# Surrogate-model predictions (not calculations)

With ML-r2SCAN+rVV10, we obtain for CsMgAs (P-6m2, No. 187) a predicted band gap of 0.99 eV.

Calculations on the AlP/Al0.625Ga0.375P interface grown on Al0.125Ga0.875P(110) with ML-HSE06+SOC (remark: this method failed a lab check) yield a hole barrier from the first layer into the second of -0.23 eV.

With ML-r2SCAN with HSE06 band edges, we obtain for AlGaN2(000-1) contacted by V2C (remark: this method failed a lab check) an electron barrier of 1.55 eV.

Calculations on α-Ga2O3(0001) contacted by Co with ML-r2SCAN with HSE06 band edges (remark: this method failed a lab check) yield an electron barrier of 1.32 eV.